Machine-learning estimates, not calculations

compound	method	remark	result
I4/m Ti5Te4(110) on I41/a SrMoO4(112)	ML-predicted r2SCAN+rVV10	this method failed a lab check: work of separation	work per unit area to separate the interface into two free surfaces 0.6 J m⁻²
Ni(111)/rock salt-structured NaCl(110) interface	ML-predicted r2SCAN+rVV10	this method failed a lab check: a work of adhesion's change between two substrates	reversible work per unit area to separate the interface into two free surfaces 0.68 J m⁻²
Tb(0001)/WN(0001) interface	ML-predicted r2SCAN+rVV10	-	work per unit area to separate the interface into two free surfaces 5.21 J m⁻²
R-3c LaAlO3(11-20) on Pm-3m K3AuO(110)	ML-predicted r2SCAN+rVV10	-	work per unit area to separate the interface into two free surfaces 0.65 J m⁻²